Estimated by a model fitted to DFT

According to ML-predicted HSE06, C occupying one La site immediately neighbouring one Y atom in place of a host La atom in hexagonal La2O3 (remark: shallow levels aren't counted) has a +1/-3 thermodynamic level (from VBM) of 4.05 eV.

According to ML-HSE06, the Sr_Al-V_N complex in wurtzite AlN (P63mc) (remark: shallow levels aren't counted) has a position of the 0/-1 level above the VBM of 4.63 eV.

At the ML-predicted HSE06 level, the Ba_Si-O_i complex in α-quartz SiO2 (P3221) shows a binding energy (positive if they attract) (Ba_Si(0) + O_i(0) → Ba_Si–O_i(0)) of 2.65 eV.

According to surrogate HSE06, a complex of the Ga vacancy and a single Ti atom replacing Ga at nearest-neighbour separation in zinc-blende GaAs (remark: shallow levels aren't counted) has a 0/-1 level, VBM-referenced of 0.19 eV.